Surrogate-model predictions

Calculations on NaI (110) with a CuGaSe2 (110) overlayer with ML-r²SCAN+rVV10 yield a work of separation of 0.25 J/m^2.
With ML-r²SCAN+rVV10, we obtain for Pm-3n Nb3Au(100) on Pm-3m ScPd3(100) a work of separation of 4.04 J/m^2.
Calculations on CdBr2 (0001) [4H polytype] with an YbSi2 (10-11) overlayer with ML-r²SCAN+rVV10 (remark: this method failed a lab check: work of separation) yield a work of separation of 0.35 J/m^2.
Calculations on Al2Ge2O7 (110) with a Ru (0001) overlayer with ML-r²SCAN+rVV10 (remark: this method failed a lab check: work of separation) yield a work of separation of 1.16 J/m^2.
Calculations on a Ti (0001) coating on Sn-terminated Zr2SnC (0001) (211 MAX type) with ML-r²SCAN+rVV10 (remark: this method has passed no lab check, and failed one on pairs that react) yield a work of separation of 3.66 J/m^2.
With ML-r²SCAN+rVV10, we obtain for R-3m NaLuS2(0001) on Fd-3m Si(111) a work of separation of 0.59 J/m^2.
Calculations on RuTe2 (100) with a SrGa4 (112) overlayer with ML-r²SCAN+rVV10 (remark: this method failed a lab check: work of separation) yield a work of separation of 1.44 J/m^2.
Calculations on Na4OI2 (001) with a VNi3 (001) overlayer with ML-r²SCAN+rVV10 (remark: this method failed a lab check: work of separation) yield a work of separation of 0.62 J/m^2.